film of trigonal magnesium iodide (0001) on α-BaCu₂Se₂(001) by ML-r2SCAN+rVV10 (remark: this method failed a lab check) => interface separation energy 0.27 J/m²
film of orthorhombic V₂MoO₈(010) on cubic indium phosphide (110) by ML-r2SCAN+rVV10 (remark: this method failed a lab check) => interface separation energy 1.14 J/m²
Fm-3m ZrN(100) on P-4m2 InGaP2(100) [zincblende (110)] by ML-r2SCAN+rVV10 (remark: this method failed a lab check) => interface separation energy 1.36 J/m²
Fm-3m NiSi2(111) on P63/mmc InGaO3(10-10), fit 3 by ML-r2SCAN+rVV10 (remark: this method failed a lab check) => interface separation energy 1.53 J/m²
film of rhombohedral Pt₃Te₄(0001) on rhombohedral bismuth(0001) by ML-r2SCAN+rVV10 (remark: this method failed a lab check) => interface separation energy 0.46 J/m²
P63/mmc Ta2AlC(0001) on P63mc AlN(10-10) by ML-r2SCAN+rVV10 (remark: this method failed a lab check) => interface separation energy 3.12 J/m²
film of tetragonal cadmium silicon arsenide (110) on tetragonal Cu₂CdSiTe₄(001) by ML-r2SCAN+rVV10 (remark: this method failed a lab check) => interface separation energy 0.42 J/m²
film of rhombohedral trinickel diselenide (101̄1) on tetragonal TaRu(101) by ML-r2SCAN+rVV10 (remark: this method failed a lab check) => interface separation energy 2.74 J/m²
film of cubic bismuth orthosilicate (110) on monoclinic barium bismuthate (111) by ML-r2SCAN+rVV10 (remark: this method failed a lab check) => interface separation energy 1.12 J/m²
film of cubic hafnium dodecaboride (100) on tetragonal Ba₂ZrO₄(001) by ML-r2SCAN+rVV10 (remark: this method failed a lab check) => interface separation energy 1.91 J/m²
film of hexagonal zinc sulfide (0001)A on cubic lead selenide (100) by ML-r2SCAN+rVV10 (remark: this method failed a lab check) => interface separation energy 0.56 J/m²
Fm-3m MgO(100) on Pnma SrGd2O4(001) by ML-r2SCAN+rVV10 (remark: this method failed a lab check) => interface separation energy 0.88 J/m²
film of half-Heusler NdPdBi(110) on tetragonal BaHfN₂(001) by ML-r2SCAN+rVV10 (remark: this method failed a lab check) => interface separation energy 0.89 J/m²
film of pyrochlore lutetium stannate (110) on hexagonal Nb₃Te₄(101̄0) by ML-r2SCAN+rVV10 (remark: this method failed a lab check) => interface separation energy 1.42 J/m²
film of body-centered cubic tantalum(110) on tetragonal strontium peroxide (001) by ML-r2SCAN+rVV10 (remark: this method failed a lab check) => interface separation energy 6.95 J/m²
film of WC-type zirconium monotelluride (112̄0) on cubic zirconia(110) by ML-r2SCAN+rVV10 (remark: this method failed a lab check) => interface separation energy 1.64 J/m²
film of orthorhombic Ir₂Si(001) on rhombohedral titanium(III) oxide (011̄2) by ML-r2SCAN+rVV10 (remark: this method failed a lab check) => interface separation energy 2.27 J/m²
P213 CoSi(111) on R3m Sb2TeSe2(0001) by ML-r2SCAN+rVV10 (remark: this method failed a lab check) => interface separation energy 1.27 J/m²
film of D0a Cu₃Al(001) on orthorhombic ScAlN₂(010) [wurtzite (10-10)] by ML-r2SCAN+rVV10 (remark: this method failed a lab check) => interface separation energy 2.12 J/m²
film of B1 potassium fluoride (100) on hexagonal lanthanum fluoride selenide (0001) by ML-r2SCAN+rVV10 (remark: this method failed a lab check) => interface separation energy 0.65 J/m²
film of face-centered cubic platinum(100) on cubic aluminum phosphide (100), fit 2 by ML-r2SCAN+rVV10 (remark: this method failed a lab check) => interface separation energy 4.27 J/m²
film of tetragonal dihafnium silicide (101) on cubic YMg(110) by ML-r2SCAN+rVV10 (remark: this method failed a lab check) => interface separation energy 2.56 J/m²
film of C11b TaNi₂(001) on rhombohedral indium monoselenide (0001) by ML-r2SCAN+rVV10 (remark: this method failed a lab check) => interface separation energy 1.35 J/m²
film of high-temperature barium metasilicate (001) on cubic silicon(111), fit 2 by ML-r2SCAN+rVV10 (remark: this method failed a lab check) => interface separation energy 1.19 J/m²
Immm LiC(112) on Fm-3m SrF2(111) by ML-r2SCAN+rVV10 (remark: this method failed a lab check) => interface separation energy 0.60 J/m²
film of hexagonal gallium nitride (112̄0) on cubic sodium chloride (100) by ML-r2SCAN+rVV10 (remark: this method failed a lab check) => interface separation energy 0.82 J/m²
film of cubic hafnium oxide (110) on scheelite-type calcium tungstate (001) by ML-r2SCAN+rVV10 (remark: this method failed a lab check) => interface separation energy 1.25 J/m²
Fm-3m NaF(100) on P63/mmc ScAl3C3(0001) by ML-r2SCAN+rVV10 (remark: this method failed a lab check) => interface separation energy 0.83 J/m²
I41/amd Sn(101) on R-3m KErTe2(0001), fit 2 by ML-r2SCAN+rVV10 (remark: this method failed a lab check) => interface separation energy 0.36 J/m²
film of orthorhombic copper germanium telluride (010) on cubic zinc gallate (110), fit 2 by ML-r2SCAN+rVV10 (remark: this method failed a lab check) => interface separation energy 0.70 J/m²
film of trigonal tantalum hemicarbide (011̄1) on orthorhombic Bi₂MoO₆(110) by ML-r2SCAN+rVV10 (remark: this method failed a lab check) => interface separation energy 2.23 J/m²
P6/mmm LaGa2(0001) on R-3m KSmS2(10-14) by ML-r2SCAN+rVV10 (remark: this method failed a lab check) => interface separation energy 1.07 J/m²